Machine-learning estimates, not calculations

Formula & Method & Remark & Work of interfacial separation per unit area [J m⁻²] \\
\hline
Cu3Au (111)/Ti-terminated Ti3AlC2 (0001) & surrogate r2SCAN+rVV10 & this method has passed no lab check, and failed one on pairs that react & 4.02 \\